ML estimates for real and hypothetical materials:

When Mn2InAl5 (space group Immm) is calculated with ML-r²SCAN, the bulk over shear modulus is 1.47.
When Ba2Pd2Pt (space group Immm) is calculated with ML-r²SCAN, the bulk over shear modulus is 3.05.
We ran ML-r²SCAN on Ca5La4Fe6Pt3Se (space group Cm) and found that its bulk over shear modulus is 2.48.
When NbCoSi2 (space group Immm) is calculated with ML-r²SCAN, the bulk over shear modulus is 1.66.